Neural-network predictions (not first-principles results):

compound; symmetry; system; functional; result
BaF₆Sn₂; No. 14; at a temperature of 300 K; ML-r2SCAN; tunnelling percent of conductivity 40.1
C₈H₁₂O₈Si; No. 13; -; ML-HSE06; reflectance below the gap 0.0483
AlFe₃; No. 10; neutral Al vacancy (VAl), Al-rich conditions; ML-r2SCAN; change of net moment 1.07 μB
O₆RbSc₂Ta; No. 148; -; ML-PBE0, of the electrons alone, at long wavelengths; birefringence 0.227
F₆Fr₂TlV; No. 166; -; ML-r2SCAN+U shifted to the HSE06 gap; refractive index at 589 nm (along c) 1.63
Mg2Ga2Se4S; P-3m1; -; ML-r2SCAN+rVV10 and r2SCAN; hole Frohlich coupling 2.06
CsK12Mg3Sb7; Cmc21; -; ML-r2SCAN+rVV10; distance to the next conduction band 0.21 eV
BaRh₅; No. 191; -; ML-r2SCAN; reflectance (550 nm) 68.3 %
Sr3O4; Pbam; -; ML-r2SCAN+rVV10; predicted least direct gap 3.26 eV
Ga₉Ta₂Y; No. 123; -; ML-r2SCAN; formation energy with spin-orbit coupling -0.25 eV/atom
Ni2MoO5; C2/m; -; ML-r2SCAN shifted to the HSE06 gap; refractive index at 589 nm 2.21
Ca₃O₈Ta₂; No. 166; -; ML-r2SCAN shifted to the HSE06 gap; refractive index at 589 nm (across c) 1.90
InSc₂Zr; No. 123; -; ML-r2SCAN; resistivity times mean free path 17.8 ×10⁻¹⁶ Ω m²
AsLa₆O₃Sb₂; No. 12; -; ML-r2SCAN+rVV10; states at the Fermi level 0.407 per eV per atom
BaSb2O2; P-62m; -; ML-r2SCAN+rVV10; reflectance (650 nm) 42.9 %
O₄RaRb₂Si; No. 160; -; ML-r2SCAN; predicted least direct gap 3.61 eV
GeAs2Se5; P2; -; ML-r2SCAN+rVV10; predicted gap slope with log volume 2.30 eV
AlGa₂Zn₃; No. 72; -; ML-r2SCAN; universal anisotropy index 1.24
AgBaPtSr; No. 38; -; ML-r2SCAN; elastic constant (C13) 27 GPa
Zn35FeO36; P3m1; -; ML-r2SCAN; magnon bandwidth 2.40 meV
AlTaZr; No. 63; -; ML-r2SCAN; resistivity times mean free path 14.5 ×10⁻¹⁶ Ω m²
Ca₂Cu₂O₃; No. 12; -; ML-r2SCAN; electron polaron mass 1.66 m_e
Ac₃ORu; No. 63; -; ML-r2SCAN; volume 28.5 Å³/atom
CuNi₃Sc₁₂; No. 123; -; ML-r2SCAN; resistivity times mean free path along best axis 21.9 ×10⁻¹⁶ Ω m²